Estimates for ideal, clean interfaces

compound, functional, remark, work of separation [J/m²]
Si-terminated A15-type Mo₃Si(110)–Ag(001) interface, estimated r2SCAN+rVV10, "this method has passed no lab check, and failed one on pairs that react", 2.15
Pnma NiSi(001) on Pnma Sr2Si(001), estimated r2SCAN+rVV10, this method failed a lab check: work of separation, 1.93
cubic BaNbO₃(100)/orthorhombic CoGe₂(111), estimated r2SCAN+rVV10, -, 1.38
Fm-3m Ir2P(111) on Pm-3m PdCu3(111), estimated r2SCAN+rVV10, -, 3.15
Fm-3m HfN(100) on Fd-3m Ge(100), estimated r2SCAN+rVV10, this method failed a lab check: work of separation, 1.89
Fd-3m MgIn2S4(100) on Pnma Ba3GeO(010), estimated r2SCAN+rVV10, -, 1.77
orthorhombic IrSi(010)/body-centered cubic W(100), estimated r2SCAN+rVV10, -, 4.64
CrVO4-type InVO₄(010)/tetragonal AgInS₂(101), estimated r2SCAN+rVV10, -, 0.67
CsCl-type YAg(110)/trigonal SrMg₂N₂(0001), estimated r2SCAN+rVV10, this method failed a lab check: work of separation, 1.48
face-centered cubic Au(111)/cubic Cu₃Au(100), estimated r2SCAN+rVV10, -, 3.28
Fm-3m HgPo(100) on Pnma IrSi(011), estimated r2SCAN+rVV10, -, 1.46
P42/mnm CrO2(100) on I41/amd ScPO4(100), estimated r2SCAN+rVV10, this method failed a lab check: work of separation, 0.68